{"compound": "cubic PtP2 (100) covered by hexagonal InN (11-20), coincidence cell 2", "method": "ML-r2SCAN+rVV10 with HSE06 band edges", "valence offset (film less substrate) [eV]": -0.89}
{"compound": "amorphous Ti34Nb34Ba32 oxide", "method": "ML-r2SCAN+rVV10", "remark": "a learned potential made the glass", "density [g/cm³]": 4.66}
{"compound": "Mn8Ge3Mo3Ru2", "space_group": "Cmmm", "method": "ML-r²SCAN", "bulk modulus [GPa]": 139}
{"compound": "amorphous Zr70Si17Nb13 oxide", "method": "ML-r²SCAN", "remark": "a learned potential made the glass", "static dielectric constant": 19.2}